Estimates, from a fitted model

Columns: ML-estimated Debye θ [K]; ML-estimated hardness [GPa]; ML-estimated volume per atom [Å³]; ML-estimated heat conductivity [W/mK]; ML-estimated melting point [K]
Nb-Mo compound Nb₀.₇₆Mo₀.₂₄ 300, 2.45, 17.3, 63, 2478
Ca₃ZnRhO₆ (calcium zinc rhodium oxide) 430, 8.1, 12.1, 2.31, 1695
Cd-Pb compound Cd₂Pb 120, 0.76, 26, 24.4, 467
Ta₂V₃.₄Si₀.₆ (tantalum vanadium silicide) 370, 10.8, 15.0, 10.7, 2212
RhSeO 320, 7.4, 13.9, 8.3, 1387
Sc₂TiSi₂Ir₅ 350, 11.2, 15.0, 8.6, 2166
SiGe₂W₅ 370, 10.8, 14.7, 9.7, 2133
CeCu4Cl 260, 3.49, 16.8, 14.3, 1216
Y₂Se₃ (yttrium selenide) 250, 2.75, 28, 2.59, 1883
YCu₂Mg₂C (yttrium copper magnesium carbide) 380, 6.0, 16.3, 22.0, 1277
Yb₅Al₁₇Co₄Si₆ (ytterbium aluminum cobalt silicide) 420, 6.4, 16.7, 19.3, 1412
YSi₃ (yttrium silicide) 470, 6.2, 17.7, 19.1, 1356
Dy-V-Mn compound DyV₀.₉Mn₁.₁ (Fd3̄m) 240, 4.05, 18.5, 3.36, 1343
CaCo₄B (calcium cobalt boride) (P6/mmm) 420, 6.4, 12.6, 19.9, 1522
Ti₀.₉₅Pt₀.₀₅Ge₂ (titanium platinum germanide) 450, 6.2, 16.0, 23.4, 1414
Sm₃Y₂Ni₁₀Sn₆Pd₃ 270, 4.48, 17.6, 10.3, 1522
ZrAl₀.₇Ga₀.₃P (zirconium aluminum gallium phosphide) 460, 5.8, 17.4, 9.4, 1873
LaAlGe₀.₉₆Si₀.₀₄ 410, 4.06, 23, 2.46, 1726
Sr₀.₇Ba₀.₃F₂ (strontium barium fluoride) 340, 1.48, 17.3, 3.36, 1592
CrSiSe₃ 260, 3.04, 22, 1.96, 1204
La3AlFe6Ni5 260, 4.51, 16.4, 10.3, 1269
F₂ 160, 0.52, 15.2, 2.33, 78.0
Ca-Nb compound CaNb₅ (C2/m) 250, 2.37, 20, 19.7, 1763
YMoSi (yttrium molybdenum silicide) 350, 7.5, 19.2, 9.0, 2095